Values estimated by a neural network for real and hypothetical materials

ML-r²SCAN+rVV10 predicts that CsRbPb₂S₃ (Imm2) has a B0 of 21.0 GPa.
ML-GW (G₀W₀@r²SCAN) gives Sr₃BaPdO₆ (R3̄c) an estimated energy band gap of 3.85 eV.
ML-r²SCAN+rVV10 predicts that Eu₄Bi₃ (I4̄3d) has a B0 of 38.1 GPa.
ML-r²SCAN+rVV10 with HSE06 band edges gives I-42d CuAlSe2(110) on R-3m KNdTe2(10-14) (remark: 4f levels left out) a valence band offset Ev(CuAlSe₂) − Ev(KNdTe₂) of -0.31 eV.